Output of a DFT surrogate for real and hypothetical materials

With ML-r2SCAN with HSE06's shift, we obtain for non-crystalline Nb₁₁Si₂₀Se₁₉S₅₀ (remark: a learned potential made the glass; this method failed a lab check) a predicted Tauc band gap of 1.75 eV.